# A fitted model's guesses for materials that may not exist (not first-principles results)

Calculations on C8H8I2CoN2Pt2(010) surface in C2/c (from the bulk band edges) with ML-HSE yield an ionisation energy of 6.15 eV. Calculations on BYNO(001) surface in C2/m (from the bulk band edges) with ML-r²SCAN yield an ionisation energy of 3.47 eV. Calculations on the (11-20) surface of MgSi4C4 in P-6m2 (from the bulk band edges) with ML-r²SCAN yield an ionisation energy of 5.20 eV. Calculations on S2KrF14(11-20) surface in R3m (from the bulk band edges) with ML-r²SCAN+rVV10 yield an ionisation energy of 10.00 eV. With ML-HSE, we obtain for Ta2SnO6(100) surface in C2/c (from the bulk band edges) an ionisation energy of 5.52 eV. With ML-r²SCAN, we obtain for lanthanum(III) selenide(10-1) surface in C2/c (from the bulk band edges) an ionisation energy of 5.33 eV. With ML-r²SCAN+rVV10, we obtain for BePtSe2(1-11) surface in P1 (from the bulk band edges) an ionisation energy of 5.62 eV. Calculations on strontium metaniobate(10-1) surface in C2/m (from the bulk band edges) with ML-r²SCAN yield an ionisation energy of 7.38 eV. Calculations on La2NI3(001) surface in Cmme (from the bulk band edges) with ML-HSE yield an ionisation energy of 6.55 eV. With ML-HSE, we obtain for the (10-1) surface of C6H12Nd2O6P2Zn2 in P21/c (from the bulk band edges) (remark: 4f levels left out) an ionisation energy of 6.56 eV. With ML-HSE, we obtain for ZnLa2BaS5(101) surface in I4/mcm (from the bulk band edges) an ionisation energy of 5.98 eV. Calculations on UNaF4(10-12) surface in P3 (from the bulk band edges) with ML-r²SCAN+U yield an ionisation energy of 3.67 eV. Calculations on Sr4CuO5(105) surface in Immm (from the bulk band edges) with ML-HSE yield an ionisation energy of 4.16 eV. Calculations on AgPH2S4(11-1) surface in P1 (from the bulk band edges) with ML-r²SCAN yield an ionisation energy of 6.09 eV. With ML-HSE, we obtain for the (110) surface of Ba2SrBN3 in P4/mmm (from the bulk band edges) an ionisation energy of 2.50 eV. With ML-r²SCAN, we obtain for Mo3Zn2O8(0001) surface in R-3m (from the bulk band edges) an ionisation energy of 5.45 eV. With ML-HSE, we obtain for In3AlGeO8(110) surface in P21/c (from the bulk band edges) an ionisation energy of 7.62 eV. With ML-r²SCAN, we obtain for NiNa2O2(013) surface in Immm (from the bulk band edges) an ionisation energy of 3.39 eV. Calculations on Al6Cd4PoO12(110) surface in I-43m (from the bulk band edges) with ML-r²SCAN yield an ionisation energy of 6.47 eV. Calculations on the (010) surface of KY2CuS4 in Cmcm (from the bulk band edges) with ML-HSE yield an ionisation energy of 3.26 eV. With ML-HSE, we obtain for CNS2F5(10-1) surface in P-1 (from the bulk band edges) an ionisation energy of 7.92 eV. Calculations on NbCd2SbO7(121) surface in Imma (from the bulk band edges) with ML-r²SCAN yield an ionisation energy of 7.15 eV. Calculations on HfCuO3(10-10) surface in P63mc (from the bulk band edges) with ML-HSE yield an ionisation energy of 6.92 eV. With ML-r²SCAN, we obtain for the (10-11) surface of PdCaF6 in R-3 (from the bulk band edges) an ionisation energy of 9.28 eV. With ML-r²SCAN+rVV10, we obtain for cadmium silicon arsenide(103) surface in I-42d (from the bulk band edges) an ionisation energy of 5.13 eV. With ML-r²SCAN+rVV10, we obtain for the (103) surface of K4Ru2SeCl10 in I4/mmm (from the bulk band edges) an ionisation energy of 5.57 eV. Calculations on CdBeRaAs2(10-11) surface in P-3m1 (from the bulk band edges) with ML-HSE yield an ionisation energy of 3.55 eV. Calculations on NbTiO3N(001) surface in P21 (from the bulk band edges) with ML-r²SCAN yield an ionisation energy of 7.35 eV. With ML-HSE, we obtain for Mo3MgTe4(110) surface in P-1 (from the bulk band edges) an ionisation energy of 5.01 eV. With ML-r²SCAN+rVV10, we obtain for Zn2TeS(100) surface in I-42d (from the bulk band edges) an ionisation energy of 5.60 eV. Calculations on CuS2O2N2(01-1) surface in P-1 (from the bulk band edges) with ML-r²SCAN+rVV10 yield an ionisation energy of 6.36 eV. With ML-r²SCAN, we obtain for magnesium dimolybdate(01-1) surface in P-1 (from the bulk band edges) an ionisation energy of 8.74 eV.